These calculated values have been blurred a little, so none is exact

4H-SiC, As–Cl defect pair (As_Si–Cl_C) by approximate DFT-HSE06 (remark: As_Si–Cl_C(+4) may not be converged) -> binding energy of the complex (As_Si• + Cl_C••• -> (As_Si-Cl_C)••••, positive means attraction) -2.27 eV
β-Si3N4 (space group P63/m, No. 176), C–O defect pair (C_Si–O_i) by approximate DFT-HSE06 (remark: C_Si–O_i(+2) can rearrange into a lower defect; C_Si–O_i can rearrange into a lower defect; the host may rearrange around C_Si–O_i(+2)) -> binding energy of the complex (C_Si• + O_i• -> (C_Si-O_i)••, positive means attraction) 0.68 eV
hafnon (HfSiO4), B–vacancy defect pair (B_Si–V_O) by approximate DFT-HSE06 -> binding energy of the complex (B_Si′ + V_O•• -> (B_Si-V_O)•, positive means attraction) 3.02 eV
wurtzite AlN, Ga–Li defect pair (Ga_Al–Li_Al) by approximate DFT-HSE06 -> binding energy of the complex (Ga_Al× + Li_Al′′ -> (Ga_Al-Li_Al)′′, positive means attraction) -0.39 eV
wurtzite GaN (space group P63mc), Sc on Ga's site next to a vacancy of Ga by approximate DFT-HSE06 (remark: Sc_Ga–v_Ga can rearrange into a lower defect) -> binding energy of the complex (Sc_Ga× + V_Ga′ -> (Sc_Ga-V_Ga)′, positive means attraction) 0.42 eV
InGaZnO4 (space group P2/m, No. 10), Hf–Mg defect pair (Hf_In–Mg_Zn), an ordered alloy by approximate DFT-HSE06 -> binding energy of the complex (Fermi level in the middle of the gap, positive means attraction) 0.02 eV
cubic Y2O3, Hf–Si defect pair (Hf_Y–Si_Y) by approximate DFT-HSE06 -> binding energy of the complex (Hf_Y• + Si_Y•• -> (Hf_Y-Si_Y)•••, positive means attraction) -0.07 eV
low quartz (SiO2), Sn–Zr defect pair (Sn_Si–Zr_Si) by approximate DFT-HSE06 (remark: the host may rearrange around Sn_Si–Zr_Si(-1)) -> binding energy of the complex (Sn_Si′ + Zr_Si× -> (Sn_Si-Zr_Si)′, positive means attraction) -0.3 eV
zinc blende Si0.5Ge0.5, As–Sb defect pair (As_Si–Sb_Si), an ordered alloy by approximate DFT-HSE06 -> binding energy of the complex (Fermi level at the valence band maximum, positive means attraction) -0.32 eV
monoclinic Ga2O3, Mg–Si defect pair (Mg_Ga–Si_Ga) by approximate DFT-HSE06 -> binding energy of the complex (neutral defects, positive means attraction) 3.76 eV
molybdenite (MoS2) (space group P63/mmc, No. 194), Cl–Cl defect pair (Cl_S–Cl_S) by approximate DFT-HSE06 -> binding energy of the complex (Cl_S× + Cl_S• -> (Cl_S-Cl_S)•, positive means attraction) 0.06 eV
zinc-blende ZnS (space group F-43m), Al on Zn's site next to Na on Zn's site by approximate DFT-HSE06 -> binding energy of the complex (Fermi level at the conduction band minimum, positive means attraction) 0.3 eV
alpha-Al2O3 (space group R-3c), C on O's site next to Ti on Al's site by approximate DFT-HSE06 -> binding energy of the complex (C_O′ + Ti_Al• -> (C_O-Ti_Al)×, positive means attraction) 2.29 eV
diamond cubic Si (space group Fd-3m), Pt on Si's site next to interstitial O by approximate DFT-HSE06 -> binding energy of the complex (Pt_Si• + O_i× -> (Pt_Si-O_i)•, positive means attraction) 0.2 eV
m-HfO2, vacancy–H defect pair (V_Hf–H_i) by approximate DFT-HSE06 (remark: v_Hf(-4) may not be converged) -> binding energy of the complex (V_Hf′′′′ + H_i• -> (V_Hf-H_i)′′′, positive means attraction) 2.53 eV
zircon (ZrSiO4), F–vacancy defect pair (F_O–V_Zr) by approximate DFT-HSE06 (remark: the host may rearrange around F_O–v_Zr(+2); a lower state of F_O–v_Zr(+2) may be missing; the host may rearrange around v_Zr(+1); a lower state of v_Zr(+1) may be missing) -> binding energy of the complex (F_O• + V_Zr• -> (F_O-V_Zr)••, positive means attraction) 1.1 eV
sphalerite-type CdTe, Na–H defect pair (Na_Cd–H_i) by approximate DFT-HSE06 -> binding energy of the complex (Na_Cd′ + H_i• -> (Na_Cd-H_i)×, positive means attraction) 0.68 eV
HfZrO4 (space group Pc), Ga on Hf's site next to Y on Hf's site, an ordered alloy by approximate DFT-HSE06 (remark: the host may rearrange around Ga_Hf–Y_Hf(+2); the host may rearrange around Ga_Hf(+1); the host may rearrange around Y_Hf(+1)) -> binding energy of the complex (Ga_Hf• + Y_Hf• -> (Ga_Hf-Y_Hf)••, positive means attraction) 0.83 eV
zinc blende ZnSe (space group F-43m, No. 216), H–H defect pair (H_i–H_i) by approximate DFT-HSE06 -> binding energy of the complex (H_i′ + H_i• -> (H_i-H_i)×, positive means attraction) 2.66 eV
hexagonal La2O3 (space group P-3m1), N on O's site next to N on O's site by approximate DFT-HSE06 (remark: N_O–N_O(+4) may not be converged; the host may rearrange around N_O(+2); a level of N_O–N_O may be missing) -> binding energy of the complex (N_O•• + N_O•• -> (N_O-N_O)••••, positive means attraction) 3.64 eV
zinc-blende GaP (space group F-43m), O on P's site next to O on P's site by approximate DFT-HSE06 -> binding energy of the complex (O_P• + O_P• -> (O_P-O_P)••, positive means attraction) -0.18 eV
CaF2 (space group Fm-3m, No. 225), vacancy–vacancy defect pair (V_Ca–V_F) by approximate DFT-HSE06 (remark: the host may rearrange around v_Ca–v_F(+2); a lower state of v_Ca–v_F(+2) may be missing; the host may rearrange around v_Ca(+1); a lower state of v_Ca(+1) may be missing) -> binding energy of the complex (V_Ca• + V_F• -> (V_Ca-V_F)••, positive means attraction) 0 eV
monoclinic ZrO2, Nb–Sc defect pair (Nb_Zr–Sc_Zr) by approximate DFT-HSE06 -> binding energy of the complex (Nb_Zr• + Sc_Zr× -> (Nb_Zr-Sc_Zr)•, positive means attraction) 0.01 eV
CuAu-I ordered In0.5Ga0.5As, Sn–vacancy defect pair (Sn_In–V_Ga), an ordered alloy by approximate DFT-HSE06 (remark: Sn_In–v_Ga can rearrange into a lower defect; v_Ga can rearrange into a lower defect) -> binding energy of the complex (neutral defects, positive means attraction) 0.88 eV